A machine-learned model estimated all of the following values to approximate the stated functional; they are not calculations or measurements. Some random noise has been added.

Note on the 1NN complex of substitutional Re on the Si site with a substitutional Ni atom in Si: defect-pair binding energy (all species neutral, positive for attraction) with ML-estimated HSE06 is 0.7 eV.
This section concerns the Cr-on-Ge substitution with the C interstitial as its nearest neighbour in SiGe (F-43m), whose neutral-pair binding energy (positive when the pair is more stable than its separate neutral parts) in ML-estimated HSE06 is about 2.7 eV.
For the trap binding energy (last interstitial only, all species neutral, positive if trapped) for an interstitial H atom bound to a complex of one vacancy and two Se on adjoining lattice sites in silicon, the ML-estimated HSE06 value is about 2.55 eV.
For Be occupying one Ge site and an interstitial Mo atom on neighbouring sites in Ge, we find the ML-estimated HSE06 neutral-state binding energy to be 1.8 eV.
Density functional theory with ML-estimated HSE06 puts the binding energy (cost of moving the two defects far apart, all species neutral) for the 1NN complex of substitutional Mo with a single Li atom replacing Si in Si (Fd-3m) at 2.45 eV.
For the pair dissociation energy (energy needed to split the neutral pair into isolated neutral defects) for a defect pair in germanium with a single N interstitial next to Mg occupying one Ge site, the ML-estimated HSE06 value is 1.81 eV.
Applied to Li at a site normally held by Si and the Ta_i defect in adjacent positions in the SiGe lattice (remark: all defects neutral), ML-estimated HSE06 gives the defect-pair binding energy as about 2.3 eV.
